Estimates, from a fitted model

For each compound: ML-estimated bulk modulus [gigapascals]; ML-estimated atomic volume Ω [Å³ per atom]; ML-estimated point of fusion [kelvins]; ML-estimated enthalpy of formation ΔH_f [eV atom⁻¹]; ML-estimated highest zone-center phonon frequency [cm⁻¹]
GaH3 = 9 13.24 230 0.17 2539
BGe2HO6 = 66 10.65 1100 -2.0 2102
Nb5Rh = 200 17.20 2000 -0.18 253
Be3Al1.98Cr0.02Ge6O18 = 160 12.12 1800 -2.5 1066
CaCu3Ti3.6Ge0.4O12 = 210 10.10 1800 -2.5 775
TbGaSb2 = 71 25.2 1200 -0.72 183
ScClO [Pmmn] = 40 18.25 1700 -3.3 608
Y2Al4O9 = 190 10.67 2200 -3.6 875